A fitted model's guesses for known or invented materials

[ML-r²SCAN] Ag2Be13Te14 (Pm, no. 6), temperature: 300: isotopically pure average lattice thermal conductivity at room temperature (r2SCAN, BTE) = 4.1 W/m·K
[ML-r²SCAN] Cu2Rh2ZnZr2Si(1 1 2) surface (P-4m2, no. 115): γ_surf = 1.67 J/m²
[an ML model of the study of adsorption in HSE06 (starting from r2SCAN's structures)] Mn2Ti3N5(0 0 1) surface (P4/nmm, no. 129): H adsorption energy (HSE06) = -0.06 eV
[ML-r²SCAN] ordered Hf1.5Ti1.5SiC2 (P63/mmc, no. 194), interchange of one Si atom and one Hf atom, charge: 0: energy cost of swapping two nearby atoms = 4.22 eV